ML estimates (not calculations).

Bi2DyIO4 in P4/mmm, Zn(Dy); ML-hybrid DFT (HSE06) (remark: further charges may be stable; 4f levels left out); trap level E_t − E_v (0/-): 0.03 eV
crystalline AlRu/SiO2 interface; ML-DFT (r2SCAN) (remark: a learned potential made the glass); unrelaxed work of separation: 1.12 J/m²
cubic Si(100) with a hexagonal MnBi(10-10) overlayer; ML-r²SCAN+rVV10 (remark: this method failed a lab check); ideal work of separation: 1.54 J/m²
Ga0.8Mg0.2Be1.07/1L-WSe2 stack; ML-r²SCAN with hybrid band edges (remark: a learned potential made the glass; this method failed a lab check); conduction-band offset ΔE_c (Ga0.8Mg0.2Be1.07 relative to WSe2): 1.00 eV
amorphous Te0.69Nb0.24Ti0.07O2.12; ML-r²SCAN+rVV10 (remark: a learned potential made the glass); material density: 5.21 g cm⁻³
WMn4Pb4 in C2/m, Pb migration by the vacancy mechanism, path: the easiest; ML-r²SCAN on a learned potential's paths; diffusion energy barrier: 0.63 eV
amorphous Se0.59Sn0.3Te0.11; an ML model of a learned potential; mass density ρ_m: 4.80 g cm⁻³
Ge3O8Ti in Immm, As(Ge), growth conditions most conducive to defect formation; ML-r²SCAN with HSE06 band edges (remark: further charges may be stable); formation energy with the Fermi level at midgap: -0.17 eV
Cu2RuZn5 in I4/mmm; ML-DFT (r2SCAN); formation enthalpy: -0.11 eV/atom
Pnma Sr2Sn(100) on P63/mmc Pr(0001); ML-r²SCAN+rVV10 (remark: this method failed a lab check); ideal work of separation: 1.18 J/m²
amorphous As60Sb8S32; ML-r²SCAN+D3 (remark: a learned potential made the glass); estimated bandgap without tail states: 1.50 eV
HgN16Y7Zr8 in P-1; ML-DFT (r2SCAN); estimated energy band gap: 0.00 eV
P4/nmm AcOBr(001) on Fm-3m GeTe(100); ML-r²SCAN+rVV10 with HSE06 band edges; hole barrier from AcOBr into GeTe: -3.27 eV
BiCoZr in F-43m, Sn(Bi); ML-hybrid DFT (HSE06) (remark: further charges may be stable); trap level E_t − E_v (+/0): 0.15 eV
CuCoAuTe3 in Pm; ML-r²SCAN+rVV10; formation enthalpy: -0.05 eV/atom
CdF2O3W in P2_1/m, (10-1)-oriented surface, from the bulk band edges; ML-DFT (r2SCAN); ionization energy: 8.46 eV
GeO2(100) (rutile structure)/Au(001) interface; ML-r²SCAN+rVV10 with HSE06 band edges; n-type barrier height: -0.17 eV
SrTi2Zn5 in Immm; ML-DFT (r2SCAN); plasma frequency: 2.64 eV
Al0.125Ga0.875As0.375P0.625/InAsP (P fraction 0.75) interface on InP(001); ML-HSE06 with spin–orbit coupling (remark: this method failed a lab check); hole barrier from Al0.125Ga0.875As0.375P0.625 into InAs0.25P0.75: 0.26 eV
amorphous Sr67Ti27La6; ML-DFT (r2SCAN) (remark: a learned potential made the glass; the modulus is about 15% above a fully relaxed glass's); Young's modulus E: 18.6 GPa
Mn2O7 (dimanganese heptoxide) in Pbam, Va(O)^{0}, oxygen-rich environment; ML-DFT (r2SCAN); defect formation energy: 0.39 eV
amorphous Se97Ta3 oxide; an ML model of a learned potential; mass density ρ_m: 3.82 g cm⁻³
Cr3KS3 in P6_3/m, N(S); ML-hybrid DFT (HSE06) (remark: further charges may be stable); trap level E_t − E_v (+/0): 0.26 eV
Pt in Fm-3m, dilute Sr solute; ML-DFT (r2SCAN); dissolution energy from the elemental solute: -0.43 eV
MgSSe (Se fraction 0.625)/In0.125Al0.875P0.9375Sb0.0625 interface on InP(001); ML-HSE06 with spin–orbit coupling (remark: this method failed a lab check); electron barrier from MgS0.375Se0.625 into In0.125Al0.875P0.9375Sb0.0625: -0.59 eV
CaCo4F23Nb3 in Cmcm; ML-r²SCAN+U; effective mass of a hole (m*_h): 33 m_e
In0.125Al0.0625Ga0.8125As/GaP interface on GaP(001); ML-HSE06 with spin–orbit coupling (remark: this method failed a lab check); hole barrier from In0.125Al0.0625Ga0.8125As into GaP: 0.75 eV
OsB2 in contact with GaAs(100); ML-DFT (r2SCAN); energy per unit interface area: 1.82 J/m²
cubic ZnSe(100) with an orthorhombic Sr2In2O5(100) overlayer; ML-r²SCAN+rVV10 (remark: this method failed a lab check); ideal work of separation: 2.13 J/m²
orthorhombic Ag3Sn(100)/trigonal Ge2Sb2Te5(0001) stack; ML-r²SCAN+rVV10 with HSE06 band edges (remark: this method failed a lab check); n-type barrier height: -0.04 eV
ZnAs2O4 (zinc metaarsenite) in Pca2_1; ML-r²SCAN+U; effective mass of a hole (m*_h): 3.03 m_e
Mn2NaTe4 in P2/m; ML-DFT (r2SCAN); bulk modulus B_0: 26.6 GPa